Surrogate-model predictions

hexagonal HfB2(10-11) on orthorhombic Cu2GeTe3(010)
functional: estimated r2SCAN+rVV10
work of interfacial separation: 1.67 J m⁻²

cubic Ag(100) on cubic ZrB12(100)
functional: estimated r2SCAN+rVV10
work of interfacial separation: 1.97 J m⁻²